This document contains no calculations or measurements, only machine-learned estimates of what each named method would give. Some random noise has been added.

The bulk-to-interface segregation energy that ML-estimated r2SCAN assigns to substitutional Al on the Si site at the junction of Zr5Ge3 and SiGe(110) (remark: an idealized interface) is about -1.21 eV.
Density functional theory with ML-estimated HSE06 puts the binding energy for substitutional S on the F site and the Ti_i defect on neighbouring sites in fluorite CaF2 (remark: all defects neutral) at about 6.4 eV.
Here the relaxed work of separation (cost per unit area of detaching the film, with the impurity on the more favourable face) for an overlayer of Ag(001) on β-gallia-type Ga2O3(100) with Ti at 10.0 atoms per nm² at the buried interface (remark: not checked against measurements) is given by ML-estimated r2SCAN as about 1.4 J/m2.
We consider the Co(0001)/α-cristobalite-type SiO2(101) stack with 8.6 C atoms per square nanometre between the layers (remark: not checked against measurements), for which the ML-estimated r2SCAN relaxed work of separation (impurity left on the energetically preferred surface) is 0.3 J/m2.
Going by ML-estimated HSE06, the pairwise binding energy for substitutional Ru on the Ge site and Ru occupying one Ge site on neighbouring sites in SiGe, ordered as zinc blende (the real alloy is random) (remark: all defects neutral) should be 0.07 eV.
Based on ML-estimated r2SCAN, the segregation energy (energy change on moving the dopant from inside the semiconductor to its most stable interface site) for interstitial Cr at the boundary between SiGe(001) and a film of Pb (fcc) (remark: an idealized interface) is estimated at -1.0 eV.
With ML-estimated HSE06, the complex binding energy (sum of the two neutral formation energies minus that of the neutral pair) for the Au interstitial as a nearest neighbour of Ba on the Ge sublattice in SiGe, ordered as zinc blende (the real alloy is random) is 2.76 eV.
The ML-estimated HSE06 result for the pairing energy (isolated neutral defects minus neutral pair, positive if bound) of the 1NN complex of Mn occupying one Si site with one Cl atom in place of a host Si atom in silicon is about 2.2 eV.
For the complex formed when the Hf_i defect joins a dopant-vacancy complex of composition S3V in Si (Fd-3m), ML-estimated HSE06 gives the interstitial detachment energy (cost of moving the added interstitial far from the cluster, all species neutral) as 2.7 eV.
Estimated incremental interstitial binding energy for interstitial W trapped by a vacant site bordered by two S in substitutional positions in silicon (remark: all defects neutral) (ML-estimated HSE06): about 2.18 eV.
We report the ML-estimated r2SCAN relaxed work of separation (impurity left on the energetically preferred surface) for the Sr(111)/N-ended Ta2N(-12-11) (ε-Fe2N structure) junction incorporating 9.8 atoms/nm² of S (remark: not checked against measurements) as 0.48 J/m2.
The ML-estimated r2SCAN number for the segregation energy (final minus initial energy as the dopant leaves the semiconductor interior for the best interface site) of an interface between amorphous HfO1.22N0.52 and SiGe(001) containing a single Sn atom replacing Si (remark: an idealized interface; a learned potential made the glass) is about 0.0 eV.
The pair binding energy for a single O interstitial and interstitial Ta side by side in ZnTe (remark: all defects neutral), according to ML-estimated HSE06, is 3.56 eV.
As for the defect in Ge (Fd-3m) made by adding the Nb interstitial to a vacancy with two Si on neighbouring lattice sites, the incremental binding energy (separate cluster and interstitial minus the combined complex, all neutral) with ML-estimated HSE06 comes out at 3.6 eV.
Note that the ML-estimated HSE06 trap binding energy (last interstitial only, all species neutral, positive if trapped) for the vacancy-dopant cluster As3V in Si with the Ti interstitial attached is 2.24 eV.
